Machine-learning estimates (not first-principles results)

Within ML-r²SCAN+rVV10, In₅Bi₃ in I4/mcm is found to have an rms electron group velocity at EF of 6.65 ×10⁵ m/s.
CaZrRh₂ in P4/mmm was studied in ML-DFT (r2SCAN), where its rms electron group velocity at EF equals 6.08 ×10⁵ m/s.
Within ML-DFT (r2SCAN), Sr2PtGa4Ge2 in I4/mmm is found to have an rms electron group velocity at EF of 6.23 ×10⁵ m/s.
BaCa₂Zn₆ in P6/mmm was studied in ML-DFT (r2SCAN), where its rms electron group velocity at EF equals 6.02 ×10⁵ m/s.
BaIn2Zn8 in C2/m was studied in ML-DFT (r2SCAN), where its rms electron group velocity at EF equals 7.72 ×10⁵ m/s.
Within ML-DFT (r2SCAN), PtRh₈ in I4/mmm is found to have an rms electron group velocity at EF of 4.99 ×10⁵ m/s.
VMn₁₁Au₂Al₂ in R3̄m was studied in ML-DFT (r2SCAN), where its rms electron group velocity at EF equals 2.72 ×10⁵ m/s.
LaScPd₂ in P2₁/m was studied in ML-DFT (r2SCAN), where its rms electron group velocity at EF equals 3.93 ×10⁵ m/s.
TiNb₈V₇Co₂Si₁₄ in I4̄m2 was studied in ML-DFT (r2SCAN), where its rms electron group velocity at EF equals 2.08 ×10⁵ m/s.
Ac₇Y₈Sn₇ in C2/m was studied in ML-DFT (r2SCAN), where its rms electron group velocity at EF equals 2.17 ×10⁵ m/s.
PrIr₂Sb₂ in P4/nmm was studied in ML-DFT (r2SCAN), where its rms electron group velocity at EF equals 4.80 ×10⁵ m/s.
Sr₂Tc₃ in Cmce was studied in ML-DFT (r2SCAN), where its rms electron group velocity at EF equals 3.78 ×10⁵ m/s.
Within ML-DFT (r2SCAN), Sr₂Pt₇ in R3̄m is found to have an rms electron group velocity at EF of 4.32 ×10⁵ m/s.
Within ML-DFT (r2SCAN), Sr₃Ag₄Al₂ in C2/m is found to have an rms electron group velocity at EF of 4.42 ×10⁵ m/s.
Dy₉Ta₆InC₃S₁₈ in P3m1 was studied in ML-DFT (r2SCAN), where its rms electron group velocity at EF equals 3.25 ×10⁵ m/s.
Within ML-DFT (r2SCAN), BeGeB in P3m1 is found to have an rms electron group velocity at EF of 10.7 ×10⁵ m/s.
Hf₂AlRh in P2₁/m was studied in ML-DFT (r2SCAN), where its rms electron group velocity at EF equals 3.51 ×10⁵ m/s.
Ba₄ZnSb₆Pt₄F in P1 was studied in ML-r²SCAN+rVV10, where its rms electron group velocity at EF equals 4.46 ×10⁵ m/s.
YMg₁₄Ni in Amm2 was studied in ML-DFT (r2SCAN), where its rms electron group velocity at EF equals 5.75 ×10⁵ m/s.
Within ML-DFT (r2SCAN), HfTiZnN in R3m is found to have an rms electron group velocity at EF of 4.18 ×10⁵ m/s.
Within ML-DFT (r2SCAN), MnBeB2 in Pmn21 is found to have an rms electron group velocity at EF of 3.94 ×10⁵ m/s.
RhAuGe2 in R-3m was studied in ML-DFT (r2SCAN), where its rms electron group velocity at EF equals 6.28 ×10⁵ m/s.
Within ML-DFT (r2SCAN), Ni₅B₂O in I4/mcm is found to have an rms electron group velocity at EF of 3.01 ×10⁵ m/s.
Fe₅Co₅Ni₃Pb in R3̄m was studied in ML-DFT (r2SCAN), where its rms electron group velocity at EF equals 4.58 ×10⁵ m/s.
ThLaPd₂In₄ in Amm2 was studied in ML-DFT (r2SCAN), where its rms electron group velocity at EF equals 3.82 ×10⁵ m/s.
Within ML-DFT (r2SCAN), Ca₂FeNi₂ in Immm is found to have an rms electron group velocity at EF of 4.08 ×10⁵ m/s.
MnVCo in Imma was studied in ML-DFT (r2SCAN), where its rms electron group velocity at EF equals 3.11 ×10⁵ m/s.
La7In5TeSe10 in I4mm was studied in ML-DFT (r2SCAN), where its rms electron group velocity at EF equals 4.90 ×10⁵ m/s.
Within ML-r²SCAN+rVV10, BaAg₅Se₈ in I4̄ is found to have an rms electron group velocity at EF of 2.23 ×10⁵ m/s.
Within ML-DFT (r2SCAN), Ca7In12Ge13 in Pc is found to have an rms electron group velocity at EF of 4.38 ×10⁵ m/s.
Within ML-DFT (r2SCAN), Y₃ScP₄ in Cmmm is found to have an rms electron group velocity at EF of 5.98 ×10⁵ m/s.
Within ML-DFT (r2SCAN), PdMgAu₄ in P4̄ is found to have an rms electron group velocity at EF of 9.4 ×10⁵ m/s.